At the ML-DFT (r2SCAN) level, a (20-21) slab of CaNi3Cu2 (P6/mmm, hexagonal) shows a work function of 3.83 eV.